Output of a DFT surrogate for known or invented materials.

The (10-1) surface of Ba5Ga6O14 in P-1 was studied in ML-r²SCAN, where its specific surface energy equals 0.78 J m⁻².

Within ML-r²SCAN, LaAg$_2$SnGe (100) in I4mm is found to have a specific surface energy of 0.94 J m⁻².

Ce$_4$O$_3$N (110) in Pm$\bar{3}$m was studied in ML-r²SCAN, where its specific surface energy equals 1.20 J m⁻².

ScTi$_6$Fe$_2$Co$_6$NiGe$_2$ (10$\bar{1}$2) in P$\bar{3}$m1 was studied in ML-r²SCAN, where its specific surface energy equals 2.32 J m⁻².

Within ML-r²SCAN, RbRh$_2$ (0001) in P6$_3$/mmc is found to have a specific surface energy of 0.40 J m⁻².

Within ML-r2SCAN+rVV10, the (101) surface of KPbP in Pnma is found to have a specific surface energy of 0.31 J m⁻².

Ag$_2$MgZn$_3$Al$_2$S$_8$ (102) in P1 was studied in ML-r²SCAN, where its specific surface energy equals 0.51 J m⁻².

The (10-1) surface of K8Ca7HgBr24 in P-1 was studied in ML-r2SCAN+rVV10, where its specific surface energy equals 0.28 J m⁻².

Within ML-r2SCAN+rVV10, Na$_2$ZnMnS$_4$ (102) in I$\bar{4}$2m is found to have a specific surface energy of 0.42 J m⁻².

The (101) surface of Y11Ga20SbO48 in C2 was studied in ML-r²SCAN, where its specific surface energy equals 1.25 J m⁻².

Within ML-r²SCAN, Zn$_2$AsCl (210) in Pna2$_1$ is found to have a specific surface energy of 0.34 J m⁻².

IrSbIn (230) in Pmn2$_1$ was studied in ML-r²SCAN, where its specific surface energy equals 1.01 J m⁻².